Machine-learning estimates, not calculations

1. rhombohedral LaAlO₃(011̄2) covered by SrTiO₃(100): ML-predicted r2SCAN+rVV10 work of interfacial separation 2.2 J/m2